{"compound": "Zn3SrCa2F12", "space_group": "#166", "method": "ML-HSE06", "predicted energy gap [eV]": 6.93}
{"compound": "AgKF4", "space_group": "#140", "method": "ML-r²SCAN", "ε(0)": 4.52}
{"compound": "a-Ge0.72Y0.19Hf0.09O1.91", "method": "ML-r²SCAN with HSE06's shift", "remark": "a learned potential made the glass; this method failed a lab check", "predicted Tauc bandgap Eg [eV]": 4.72}
{"compound": "Pt3Sn(111)/BaWO4(101) (scheelite structure) stack", "method": "ML-r²SCAN+rVV10 with HSE06 band edges", "Schottky barrier Φn [eV]": 3.13}
{"compound": "Ba18NiHf8O36", "space_group": "I4/mmm", "method": "ML-r²SCAN", "predicted energy gap [eV]": 1.19}
{"compound": "amorphous Sr72Cr28 oxynitride with 45% N", "method": "ML-r²SCAN+rVV10", "remark": "a learned potential made the glass", "formation energy E_f [eV atom⁻¹]": -2.15}
{"compound": "Cu(Sb) alloy at 800 K", "method": "ML-r²SCAN", "free energy of grain boundary segregation [eV]": -0.71}
{"compound": "RbHP2O6", "space_group": "#15", "system": "at 300 K", "method": "ML-r²SCAN", "isotope-pure lattice thermal conductivity (LTC) [W m-1 K-1]": 1.30}
{"compound": "Cd2AgTlAs2S6", "space_group": "#121", "method": "ML-r²SCAN+rVV10", "hole mass [mₑ]": 1.34}
{"compound": "Mg5Sm2KH17", "space_group": "#43", "method": "ML-r²SCAN", "clamped-ion permittivity ε∞ computed with the r2SCAN functional": 4.39}
{"compound": "YIn3 contact to AlAs(001)", "method": "ML-r²SCAN", "interface energy per unit area [J/m^2]": 0.26}
{"compound": "UCa4K2Si4O16", "space_group": "#2", "method": "ML-r²SCAN", "electron effective mass [mₑ]": 48}
{"compound": "Ca2CoTiO6", "space_group": "P21/c", "system": "(10-1) surface, from the bulk band edges", "method": "ML-HSE06", "ionisation energy [eV]": 7.37}
{"compound": "Hf in W at 650 K", "method": "ML-r²SCAN", "free energy of grain boundary segregation [eV]": -0.65}
{"compound": "Pt(111)/KCl(001) (rock salt structure) stack", "method": "ML-r²SCAN+rVV10 with HSE06 band edges", "Schottky barrier Φn [eV]": 3.73}
{"compound": "PrCuS2(001)/InGa3N4(010) [wurtzite (11-20)]", "method": "ML-r²SCAN+rVV10", "remark": "this method failed a lab check", "work of separation W_sep [J/m^2]": 1.19}